Surrogate-model predictions

Within ML-predicted HSE06, a nearest-neighbor pair of Li replacing an Al atom and Ca in place of one Al atom in alpha-Al2O3 [R-3c] (remark: shallow levels aren't counted) is found to have a transition level above valence band (-2/-3) of 2.53 eV.
Within ML-estimated DFT-HSE06, interstitial Cl next to interstitial vanadium (V, which isn't a vacancy) in diamond cubic Si [Fd-3m] is found to have a binding energy of the complex (Fermi level in the middle of the gap, > 0 is attractive) of 0.67 eV.
Within surrogate HSE06, Nb on Hf's site next to P on O's site in monoclinic HfO2 is found to have a pair binding energy (Nb_Hf(-1) + P_O(-1) → Nb_Hf–P_O(-2)) of 0.24 eV.
S on the Si site paired with a Si vacancy, q = -1 in 4H-SiC was studied in surrogate r2SCAN, where its rate-limiting migration barrier equals 4.39 eV.
Na on Si's site next to P on Zr's site in ZrSiO4 [I41/amd] was studied in surrogate HSE06 (remark: shallow levels aren't counted), where its thermodynamic charge transition level (-1/-2) from the valence band equals 2.27 eV.
A hafnium atom occupying a titanium site paired with strontium at a titanium site in anatase TiO2 was studied in estimated HSE06, where its binding energy for Hf_Ti(0) + Sr_Ti(+1) → Hf_Ti–Sr_Ti(+1) equals -0.04 eV.
Within ML-HSE06, a complex of indium at a gallium site and a niobium atom occupying a gallium site in wurtzite GaN [P63mc] (remark: shallow levels aren't counted) is found to have a transition level above valence band (+2/+1) of 2.09 eV.
A single Fe interstitial with one Si atom in place of a host Ga atom as its nearest neighbour in InGaZnO4 [P2/m] (an ordered alloy) was studied in ML-HSE06, where its E_B (neutral) equals 0.12 eV.
Yttrium on the germanium site beside gallium replacing a germanium atom in rutile GeO2 was studied in ML-HSE06 (remark: shallow levels aren't counted), where its +1/0 level, VBM-referenced equals 0.17 eV.
The nearest-neighbour configuration of substitutional Ga on the Al site and one As atom in place of a host N atom in wurtzite AlN was studied in ML-predicted HSE06, where its binding energy in the neutral charge state equals 0.14 eV.
Lu in interstitial configuration with charge +3 in SiO2 (α-quartz) was studied in ML-estimated r2SCAN, where its migration energy equals 0.67 eV.
A complex of substitutional N on the O sublattice and Nb at a Zn site in wurtzite ZnO was studied in surrogate HSE06, where its pair binding energy for a Fermi level at mid-gap equals 2.16 eV.
B on interstitial sites in charge state 0 in Si3N4 (β-phase) was studied in surrogate HSE06, where its rate-limiting migration barrier equals 1.01 eV.
Within ML-HSE06, the Zn-on-Mo substitution paired with the P-on-S substitution at nearest-neighbour distance in molybdenite (MoS2) [P63/mmc] is found to have a reaction energy gain for P_S(-1) + Zn_Mo(-1) → P_S–Zn_Mo(-2) of 0.19 eV.